Approximate values from a learned model for possibly hypothetical materials

When K2Pd(SO4)2 (P-1, No. 2) (at 300 K) is calculated with ML-DFT (r2SCAN), the lattice thermal conductivity κl in the absence of isotopic disorder is 1.14 W/m·K.
When lanthanum aluminium oxide (P-1, No. 2) (at 300 K) is calculated with ML-r²SCAN+U, the lattice thermal conductivity κl in the absence of isotopic disorder is 2.59 W/m·K.
When InRuO4 (Pc, No. 7) (at 300 K) is calculated with ML-DFT (r2SCAN), the lattice thermal conductivity κl in the absence of isotopic disorder is 8.2 W/m·K.
We ran ML-DFT (r2SCAN) on copper tantalum sulfide (P-43m, No. 215) (at 300 K) and found that its lattice thermal conductivity κl in the absence of isotopic disorder is 4.9 W/m·K.
When Ca2SrC4Te2 (P2_1/c, No. 14) (temperature: 300) is calculated with ML-DFT (r2SCAN), the isotopically pure average lattice thermal conductivity at room temperature (r2SCAN, BTE) is 1.85 W/m·K.
We ran ML-r²SCAN+rVV10 on Ac2LaBi3Te9 (R3m, No. 160) (at 300 K) and found that its lattice thermal conductivity κl in the absence of isotopic disorder is 0.98 W/m·K.
When Zn7Be7Se10S4 (Fdd2, No. 43) (temperature: 300) is calculated with ML-DFT (r2SCAN), the isotopically pure average lattice thermal conductivity at room temperature (r2SCAN, BTE) is 12.6 W/m·K.
When Cd2ScSbO6 (R3) is calculated with ML-DFT (r2SCAN), the isotopically pure average lattice thermal conductivity at room temperature (r2SCAN, BTE) is 5.5 W/m·K.
We ran ML-r²SCAN+rVV10 on ordered Zn0.75Cd0.25Te (P-43m, No. 215) (at 300 K) and found that its lattice thermal conductivity κl in the absence of isotopic disorder is 8.0 W/m·K.
We ran ML-DFT (r2SCAN) on zinc dihydride (P4_12_12, No. 92) and found that its isotopically pure average lattice thermal conductivity at room temperature (r2SCAN, BTE) is 5.8 W/m·K.
We ran ML-r²SCAN+rVV10 on Sm3CuGeS7 (P6_3, No. 173) (at 300 K) and found that its lattice thermal conductivity κl in the absence of isotopic disorder is 2.64 W/m·K.
We ran ML-DFT (r2SCAN) on Sc6Si4Ge2O21 (Cc, No. 9) (at 300 K) and found that its lattice thermal conductivity κl in the absence of isotopic disorder is 2.76 W/m·K.
When NaBaRhH6 (F-43m, No. 216) (temperature: 300) is calculated with ML-DFT (r2SCAN), the isotopically pure average lattice thermal conductivity at room temperature (r2SCAN, BTE) is 3.16 W/m·K.
We ran ML-DFT (r2SCAN) on Mg3Sc7Al3Zn3Te6S15 (P1) (at 300 K) and found that its lattice thermal conductivity κl in the absence of isotopic disorder is 3.3 W/m·K.
When Ba2Y(BO3)2Br (Pca21) (at 300 K) is calculated with ML-DFT (r2SCAN), the lattice thermal conductivity κl in the absence of isotopic disorder is 1.06 W/m·K.
We ran ML-r²SCAN+rVV10 on Ca2GeP2 (P2_1/c, No. 14) and found that its isotopically pure average lattice thermal conductivity at room temperature (r2SCAN, BTE) is 4.3 W/m·K.
We ran ML-DFT (r2SCAN) on Li2Sr2Al(PO4)3 (R-3c, No. 167) and found that its isotopically pure average lattice thermal conductivity at room temperature (r2SCAN, BTE) is 2.12 W/m·K.
We ran ML-DFT (r2SCAN) on Ac2PdO4 (P4/ncc) (at 300 K) and found that its lattice thermal conductivity κl in the absence of isotopic disorder is 6.7 W/m·K.
We ran ML-DFT (r2SCAN) on NaAgN2O2 (P63) (at 300 K) and found that its lattice thermal conductivity κl in the absence of isotopic disorder is 1.40 W/m·K.
We ran ML-DFT (r2SCAN) on Cs2K4Pd3N6 (P31m, No. 157) and found that its isotopically pure average lattice thermal conductivity at room temperature (r2SCAN, BTE) is 1.58 W/m·K.
We ran ML-DFT (r2SCAN) on PdAuTeO6 (C2/c, No. 15) (at 300 K) and found that its lattice thermal conductivity κl in the absence of isotopic disorder is 11.0 W/m·K.
When NaTaTeO6 (R3, No. 146) is calculated with ML-DFT (r2SCAN), the isotopically pure average lattice thermal conductivity at room temperature (r2SCAN, BTE) is 8.7 W/m·K.
We ran ML-DFT (r2SCAN) on LiAlSi (F-43m) (temperature: 300) and found that its isotopically pure average lattice thermal conductivity at room temperature (r2SCAN, BTE) is 22.1 W/m·K.
We ran ML-DFT (r2SCAN) on MgHfS3 (R3c, No. 161) and found that its isotopically pure average lattice thermal conductivity at room temperature (r2SCAN, BTE) is 5.2 W/m·K.